# A fitted model's guesses

With ML-RPBE, we obtain for monoclinic PtBaSi4 (112) (C2/m) an adsorption energy of O by RPBE of -1.47 eV.

Calculations on ZrBLaOx glass (Zr:B:La = 64:18:18) with ML-r²SCAN+rVV10 (remark: a learned potential made the glass) yield a density of 5.26 g/cm³.

With ML-r²SCAN, we obtain for orthorhombic Ru6FeTi5 (Cmmm) a plasma frequency of 3.89 eV.

With ML-r²SCAN with hybrid band edges, we obtain for amorphous Sm2O3 on GaN (remark: a learned potential made the glass; this method failed a lab check; 4f levels left out) an electron barrier of 1.16 eV.